Surrogate-model predictions

{"compound": "HfO2", "space_group": "Pca21", "system": "Mg on Hf's site next to interstitial Li", "method": "estimated HSE06 hybrid DFT", "binding energy Eb (positive if bound) for Mg_Hf⁺¹ + Li_i⁺¹ → (Mg_Hf-Li_i)⁺² [eV]": 0.46}
{"compound": "α-quartz SiO2", "space_group": "P3221", "system": "Ga on Si's site next to interstitial H", "method": "ML-estimated HSE06 hybrid DFT", "binding energy Eb (positive if bound) for Ga_Si⁻¹ + H_i⁺¹ → (Ga_Si-H_i)⁰ [eV]": 1.81}
{"compound": "AlN", "system": "vacancy–bromine defect pair (v_Al–Br_N)", "method": "ML-estimated HSE06 hybrid DFT", "binding energy Eb (positive if bound) for Br_N⁺¹ + v_Al⁻³ → (Br_N-v_Al)⁻² [eV]": 3.95}
{"compound": "4H-SiC", "space_group": "P63mc", "system": "Cl on C's site next to Sc on Si's site", "method": "surrogate HSE06 hybrid DFT", "binding energy Eb (positive if bound) for EF at midgap [eV]": 2.28}
{"compound": "beta-Ga2O3", "space_group": "C2/m", "system": "Be on Ga's site next to interstitial Co", "method": "estimated HSE06 hybrid DFT", "binding energy Eb (positive if bound) for Be_Ga⁻¹ + Co_i⁺² → (Be_Ga-Co_i)⁺¹ [eV]": 1.63}